# Estimates from a network trained on simulations (not calculations)

Cu$_{2}$AuSi (No. 64) by ML-r2SCAN → estimated band gap 0.00 eV
Y$_{2}$MgIr$_{2}$ (No. 127) by ML-r2SCAN (remark: without LO-TO splitting) → highest Γ-point phonon frequency 260 cm^-1
VP(012) surface (No. 62) by ML-r2SCAN → E$_{vac}$ − E$_{F}$ 4.59 eV
Cu$_{15}$Zn$_{4}$In(111) surface (No. 123) by ML-RPBE → CO adsorption energy (RPBE) -0.53 eV
a-As$_{36}$Sb$_{9}$Te$_{25}$Se$_{30}$ by an ML model of a learned potential → mass density (ρ) 4.92 g/cm^3
amorphous Al59Mg23Hf18 oxide by ML-r²SCAN+rVV10 (remark: a learned potential made the glass) → mass density (ρ) 4.62 g/cm^3
bilayer AuCo2Te2 by ML-r²SCAN+rVV10 (remark: this method failed a lab check) → W$_{sep}$ 0.437 J/m2
a-(CaO)$_{0.76}$(SiO$_{2}$)$_{0.16}$(SnO$_{2}$)$_{0.08}$ by ML-r²SCAN+rVV10 (remark: a learned potential made the glass) → Young's modulus (Y) 76 GPa